Estimated by a model fitted to DFT

We ran surrogate r²SCAN+rVV10 on P4/mmm TiAlN2(110) [rock salt (100)] on P212121 GeF2(011) (remark: this method failed a lab check: work of separation) and found that its work of separation is 1.23 J m-2.
When the PrB6(111) [Pm-3m]/NaNO3(0001) [R-3c] interface is calculated with surrogate r²SCAN+rVV10 (remark: this method failed a lab check: work of separation), the work of separation is 0.78 J m-2.
We ran surrogate r²SCAN+rVV10 on the SrF2(111) [Fm-3m]/MgO(100) [Fm-3m] interface and found that its work of separation is 0.44 J m-2.
We ran surrogate r²SCAN+rVV10 on the Pd3Sn(111) [Pm-3m]/IrF3(0001) [R-3c] interface (remark: this method failed a lab check: work of separation) and found that its work of separation is 1.67 J m-2.
When Fm-3m Cu(100) on Pm-3m NbIr3(110) is calculated with surrogate r²SCAN+rVV10, the work of separation is 3.93 J m-2.
When the Co(0001) [P6_3/mmc]/Zr3O(0001) [R-3c] interface is calculated with surrogate r²SCAN+rVV10, the work of separation is 4.72 J m-2.
We ran surrogate r²SCAN+rVV10 on a film of TiAl(101) on Y2SiO5(001) (X2 oxyorthosilicate structure) (remark: this method failed a lab check: a work of adhesion's change between two substrates) and found that its work of separation is 1.23 J m-2.
We ran surrogate r²SCAN+rVV10 on the Cu3TaS4(100) [P-43m]/SiO2(001) [P4_32_12] interface and found that its work of separation is 1.37 J m-2.